Estimated by a model fitted to DFT

Si on Zr's site next to interstitial N in HfZrO4 (space group Pc) (an ordered alloy) was studied in surrogate hybrid DFT (HSE06) (remark: shallow levels aren't counted), where its charge-state transition level (5+/3+) referenced to the VBM equals 1.04 eV.